# Neural-network predictions for possibly hypothetical materials

We ran ML-r2SCAN+rVV10 on C₆H₆AgLiN₄ [P2₁/c] and found that its estimated band gap is 3.89 eV.
We ran ML-r2SCAN+rVV10 on TlGaO₂ [R32] and found that its estimated band gap is 2.84 eV.
When Mg₄InAs₃ [Imm2] is calculated with ML-r2SCAN, the estimated band gap is 0.46 eV.
We ran ML-r2SCAN+rVV10 on MnTc₂O₈ [C2/m] and found that its estimated band gap is 1.06 eV.
When TmGa4Ag [F-43m] is calculated with ML-r2SCAN (remark: 4f levels left out), the estimated band gap is 0.00 eV.
We ran ML-r2SCAN on EuTi₆S₈ [R3̄] and found that its estimated band gap is 0.00 eV.
When Ti₃GaC [C2/m] is calculated with ML-r2SCAN, the estimated band gap is 0.00 eV.
We ran ML-r2SCAN on Mg₃U₂Cu₃H₂₄ [P4₃32] and found that its estimated band gap is 1.01 eV.